{"formula": "wurtzite-derived Zn2PN3(100) covered by MgCu2-type ScNi2(111)", "xc": "ML-r2SCAN+rVV10 with HSE06 band edges", "remark": "this method failed a lab check", "electron Schottky barrier [eV]": 1.87}
{"formula": "a-Hf–Te–S (53 at.% Hf, 18 at.% Te and 29 at.% S)", "xc": "ML-r²SCAN", "remark": "a learned potential made the glass", "static dielectric constant ε_0": 18.8}